Neural-network predictions for real and hypothetical materials (not calculations).

Q: What does ML-DFT-r2SCAN give for the neutral point defect V_N in Ti4Ge2N7 in R-3m, no. 166 (nitrogen-rich environment)?
A: The formation energy E_f is 1.56 eV.

Q: What does ML-DFT-HSE06 give for Pb2Cu(OH)4Cl2 in P4mm?
A: The electronic dielectric constant is 3.68.

Task: estimate the ML-r²SCAN+rVV10 result for Ba3Ga2O6 in I4/mmm, no. 139.
Answer: shear modulus of elasticity 51 GPa

Q: What does ML-DFT-r2SCAN give for KRb2Na2ReO6 in P21/c?
A: The effective mass (holes) is 12.4 m0.

Q: What does ML-DFT-r2SCAN give for the (110) surface of LiB2U in P4/mmm?
A: The electron work function is 2.84 eV.

Task: estimate the ML-r²SCAN+D3 result for amorphous Ge44Sn4Si9Se43 (remark: a learned potential made the glass).
Answer: predicted band gap (tail states excluded) 1.40 eV

Task: estimate the ML-DFT-r2SCAN result for Na3Mg6Sc(PO4)6 in R-3c, no. 167.
Answer: bulk modulus B 109 GPa

Q: What does ML-DFT-r2SCAN give for Na3NpPu2Te6 in P2/c, no. 13?
A: The ion-clamped dielectric constant (r²SCAN) is 7.49.

Task: estimate the ML-DFT-r2SCAN result for crystalline HfAlN2/a-Al2O3 (remark: a learned potential made the glass; this method failed a lab check).
Answer: effective work function of the metal on the dielectric 3.43 eV

Q: What does ML-HSE06+SOC give for the junction between Ga0.875Al0.125Sb and In0.4375Al0.5625As0.6875Sb0.3125, pseudomorphic on In0.1875Al0.8125As0.5Sb0.5(001) (remark: this method failed a lab check)?
A: The valence band offset of Al0.125Ga0.875Sb with respect to In0.4375Al0.5625As0.6875Sb0.3125 is 0.66 eV.

Q: What does ML-r²SCAN with HSE06 band edges give for the point defect V_S in wurtz-kesterite copper zinc silicon sulfide (remark: further charges may be stable)?
A: The (0/-) thermodynamic transition level above the valence band edge is 2.06 eV.

Q: What does ML-DFT-r2SCAN give for a (100)-oriented Zn7Te2Se4S surface in P213, no. 198?
A: The E_vac − E_VBM is 5.75 eV.

Task: estimate the ML-r²SCAN with HSE06 band edges result for Co2Si on a H-terminated diamond(110) substrate (remark: this method failed a lab check).
Answer: Schottky barrier to the conduction band 4.91 eV

Task: estimate the ML-r²SCAN+rVV10 result for Y2GeTe5Se in Pnma.
Answer: plasma frequency 3.21 eV

Q: What does ML-DFT-r2SCAN give for Ba3BiHf2O9 in P-3m1, no. 164?
A: The bulk modulus B is 149 GPa.

Task: estimate the ML-DFT-r2SCAN result for Ni3Sc on amorphous Al2O3 (remark: a learned potential made the glass).
Answer: unrelaxed interfacial separation energy per unit area 2.64 J/m²